{"formula": "CuAlSe2", "sg": "P-4m2", "case": "interstitial Al, in the growth that favours it most", "xc": "ML-r2SCAN with HSE06 band edges", "remark": "further charges may be stable", "formation energy E_f of the defect with charge 0 for a Fermi level at the top of the valence band [eV]": 4.80}
{"formula": "HfSc2S5", "sg": "Pnma", "case": "Vac_Sc, defect formation energy minimized over growth conditions", "xc": "ML-r2SCAN with HSE06 band edges", "remark": "further charges may be stable", "formation energy E_f of the defect with charge 0 for a Fermi level at the top of the valence band [eV]": 2.22}
{"formula": "ZrNiTe2", "sg": "P3m1", "case": "S_Te, defect formation energy minimized over growth conditions", "xc": "ML-r2SCAN+rVV10 with HSE06 band edges", "remark": "further charges may be stable", "formation energy E_f of the defect with charge 0 for a Fermi level at the top of the valence band [eV]": 0.31}
{"formula": "TaGaSrO5", "sg": "C2/c", "case": "N_O, defect formation energy minimized over growth conditions", "xc": "ML-r2SCAN with HSE06 band edges", "remark": "further charges may be stable", "formation energy E_f of the defect with charge 0 for a Fermi level at the top of the valence band [eV]": 2.84}
{"formula": "HfCu2Te2Se", "sg": "C2/m", "case": "N_Se, defect formation energy minimized over growth conditions", "xc": "ML-r2SCAN with HSE06 band edges", "remark": "further charges may be stable", "formation energy E_f of the defect with charge 0 for a Fermi level at the top of the valence band [eV]": 1.94}
{"formula": "SnBeP2", "sg": "I-42d", "case": "N_Sn, defect formation energy minimized over growth conditions", "xc": "ML-r2SCAN with HSE06 band edges", "remark": "further charges may be stable", "formation energy E_f of the defect with charge 0 for a Fermi level at the top of the valence band [eV]": 3.97}
{"formula": "ZnSe", "sg": "P6_3mc", "case": "Al_Zn, defect formation energy minimized over growth conditions", "xc": "ML-r2SCAN with HSE06 band edges", "remark": "further charges may be stable", "formation energy E_f of the defect with charge 0 for a Fermi level at the top of the valence band [eV]": 0.97}
{"formula": "ordered Cd0.5Zn0.5Se", "sg": "Cm", "case": "Vac_Cd, defect formation energy minimized over growth conditions", "xc": "ML-r2SCAN+rVV10 with HSE06 band edges", "remark": "further charges may be stable", "formation energy E_f of the defect with charge 0 for a Fermi level at the top of the valence band [eV]": 2.12}
{"formula": "NbAg3Te4", "sg": "P-43m", "case": "F_Te, defect formation energy minimized over growth conditions", "xc": "ML-r2SCAN+rVV10 with HSE06 band edges", "remark": "further charges may be stable", "formation energy E_f of the defect with charge 0 for a Fermi level at the top of the valence band [eV]": 2.45}
{"formula": "BiPdDy", "sg": "F-43m", "case": "H_i, defect formation energy minimized over growth conditions", "xc": "ML-r2SCAN with HSE06 band edges", "remark": "further charges may be stable", "formation energy E_f of the defect with charge 0 for a Fermi level at the top of the valence band [eV]": 1.52}
{"formula": "AgMgGaSe3", "sg": "Cm", "case": "V on Mg's site, in the growth that favours it most", "xc": "ML-r2SCAN+rVV10 with HSE06 band edges", "remark": "further charges may be stable", "formation energy E_f of the defect with charge 0 for a Fermi level at the top of the valence band [eV]": 1.12}
{"formula": "MgCdHg2Se4", "sg": "I-42m", "case": "Vac_Mg, defect formation energy minimized over growth conditions", "xc": "ML-r2SCAN with HSE06 band edges", "remark": "further charges may be stable", "formation energy E_f of the defect with charge 0 for a Fermi level at the top of the valence band [eV]": 1.70}
{"formula": "CuBSe2", "sg": "I-42d", "case": "O_Se, defect formation energy minimized over growth conditions", "xc": "ML-r2SCAN with HSE06 band edges", "remark": "further charges may be stable", "formation energy E_f of the defect with charge 0 for a Fermi level at the top of the valence band [eV]": 1.96}
{"formula": "FrK2HoV2O8", "sg": "P-3m1", "case": "Ce_Ho, defect formation energy minimized over growth conditions", "xc": "ML-r2SCAN with HSE06 band edges", "remark": "further charges may be stable", "formation energy E_f of the defect with charge 0 for a Fermi level at the top of the valence band [eV]": 0.13}
{"formula": "ordered In1.5Ga0.5O3", "sg": "Ia-3", "case": "N_O, defect formation energy minimized over growth conditions", "xc": "ML-r2SCAN with HSE06 band edges", "remark": "further charges may be stable", "formation energy E_f of the defect with charge 0 for a Fermi level at the top of the valence band [eV]": 2.85}
{"formula": "Cd3Ca2TeS4", "sg": "I-4m2", "case": "Te_S, defect formation energy minimized over growth conditions", "xc": "ML-r2SCAN+rVV10 with HSE06 band edges", "remark": "further charges may be stable", "formation energy E_f of the defect with charge 0 for a Fermi level at the top of the valence band [eV]": 0.17}